Crystal  Space group  Method  ΔEf [eV atom⁻¹]
CaV2F6  C2/c  ML-r²SCAN  -3.37